Properties predicted by machine learning for possibly hypothetical materials:

We ran ML-r2SCAN on intermetallic Ca₃Pd₅Al₆ (No. 59) and found that its predicted VBM–CBM gap is 0.00 eV. When intermetallic Co₂ZrSn (No. 225) is calculated with ML-r2SCAN, the predicted VBM–CBM gap is 0.00 eV. When intermetallic Cu₂Au₄Zn (No. 25) is calculated with ML-r2SCAN, the predicted VBM–CBM gap is 0.00 eV. We ran ML-r2SCAN on Li₄SrBe₃F₁₂ (lithium strontium beryllium fluoride) (No. 204) and found that its predicted VBM–CBM gap is 7.71 eV.